{"compound": "GaN with an a-In0.7Al0.3O1.5 overlayer", "method": "ML-r2SCAN with hybrid band edges", "remark": "a learned potential made the glass; this method failed a lab check", "conduction band lineup (In0.7Al0.3O1.5 measured from GaN) [eV]": -0.94}
{"compound": "Pr3Si6N11", "space_group": "P4bm", "method": "ML-r2SCAN", "modulus of rigidity [GPa]": 105}